A fitted model's guesses for possibly hypothetical materials.

two-layer SbTe3 by ML-r²SCAN+rVV10 (remark: this method failed a lab check) -> separation energy per unit area 0.40 J/m2